Estimates, from a fitted model

For each compound: ML-estimated E_g [eV]; ML-estimated bulk modulus [GPa]; ML-estimated point of fusion [kelvin]
Y<sub>3</sub>Fe<sub>3</sub>Sc<sub>2</sub>O<sub>12</sub> 2.11, 168, 2027
Ir2Sn3O0.45Se2.55 0.55, 111, 1433
Sb<sub>2</sub>Pd<sub>3</sub>S<sub>8</sub> 1.46, 24.0, 871
As<sub>2</sub>NiO<sub>5</sub> (Cmcm, orthorhombic) 3.44, 69, 1172
Pt<sub>0.99</sub>Pd<sub>0.01</sub>O<sub>2</sub> 1.34, 223, 1490
K<sub>2</sub>Co<sub>0.25</sub>Ag<sub>0.75</sub>P (Cmcm, orthorhombic) 1.13, 23.0, 901
Na<sub>2</sub>La<sub>2</sub>Sb<sub>2</sub>S<sub>9</sub> 2.05, 35.0, 1080
LaAl<sub>2</sub>H<sub>9</sub> 3.49, 41.8, 833